Properties predicted by machine learning (not calculations).

We ran ML-HSE06 on C₁₆H₁₅ (space group P1̄) and found that its predicted band gap is 3.2 eV.

When AlO(OH) (aluminum oxyhydroxide) (space group P2₁/m) is calculated with ML-r2SCAN, the electronic permittivity by r2SCAN is 2.8.

When YCoTeO₅ (space group C2/c) is calculated with ML-r2SCAN+U (remark: without LO-TO splitting), the highest zone-center phonon is 744 cm⁻¹.

We ran an ML model of the study of adsorption in HSE06+D4 (starting from r2SCAN's structures) on the (20-21) surface of Sc2Cd2O (space group P-3m1) and found that its adsorption energy of H by HSE06+D4 is -0.8 eV.

When RaVTeO₆ (space group P3̄1c) is calculated with ML-r2SCAN, the bulk modulus is 95 GPa.

When SiBAsO₆ (space group P2₁2₁2₁) is calculated with ML-r2SCAN+rVV10, the hole mass is 12 m_e.

When Ni-doped Ir at 450 K is calculated with ML-r2SCAN, the free energy of segregation to grain boundaries is -0.2 eV.

We ran ML-r2SCAN on Li₂H₃₄C₂₂O₁₁ (space group R3̄m) (remark: without LO-TO splitting) and found that its highest zone-center phonon is 3312 cm⁻¹.

We ran ML-r2SCAN+U on HFeSe₄O₁₀ (space group Pnc2) and found that its predicted band gap is 2.3 eV.

We ran ML-r2SCAN+rVV10 on nickel (001) on top of Sn-terminated zirconium tin carbide (0001) (remark: this method failed a lab check) and found that its work of separation is 3.6 J/m².

We ran ML-r2SCANh on Hf₃Zr₃Ni₆Sb₈ (space group I4̄3d) and found that its static dielectric constant is 33.

When Cs₂Ce₂PuSe₆ (space group F4̄3m) is calculated with ML-HSE06 with spin-orbit coupling where it matters, over all directions, the electron effective mass is 11 electron masses.

We ran ML-r2SCAN with HSE06 band edges on the interface between Pd₃Pb and gallium arsenide (100) (remark: this method failed a lab check) and found that its electron barrier is 0.7 eV.

We ran ML-HSE06 on amorphous SiAlOxNy (Si:Al = 66:34, O:N = 84:16) (remark: a learned potential made the glass) and found that its predicted gap with tail states is 4.9 eV.

We ran ML-HSE06 on K₃RuF₇ (space group Cm) and found that its predicted band gap is 2.6 eV.

We ran ML-r2SCAN on Y2Hf2BiSb (space group I4mm) and found that its shear modulus is 42 GPa.

When amorphous Hf47Zr40Al13 oxide is calculated with ML-r2SCAN+rVV10 (remark: a learned potential made the glass), the density is 7.2 g/cm³.

We ran ML-r2SCAN+rVV10 on N₁₈H₁₈GeSn (space group P1) and found that its predicted band gap is 3.6 eV.

We ran ML-r2SCAN+rVV10 on the (011) surface of NaLaNb6Ge3Te14 (space group P21/c) (from the bulk band edges) and found that its ionization energy is 4.5 eV.

When Cs migration by the vacancy mechanism in CsScS2 (space group P63/mmc) (charge: 1, path: the easiest) is calculated with ML-HSE06 on a learned potential's paths, the migration barrier is 0.4 eV.

When a Cs₂Ba₃Bi₄(010) slab (space group P2₁/c) is calculated with ML-r2SCAN+rVV10, the ionization energy is 2.6 eV.

We ran ML-r2SCAN with HSE06 band edges on O vacancy in VTaO3 (space group P-31m) (remark: further charges may be stable) and found that its transition level above valence band (+1/0) is 0.5 eV.

When Nd on Au's site in Cs2AuP (space group Cmcm) is calculated with ML-HSE06 (remark: further charges may be stable; 4f levels left out), the transition level above valence band (+1/0) is 0.9 eV.

When Vac_Ca migration in Ca₂Ta₆O₁₅(TeO₃)₂ (space group C2/m) (ion charge: 2, path: the easiest) is calculated with ML-HSE06 on a learned potential's paths, the migration barrier is 2.8 eV.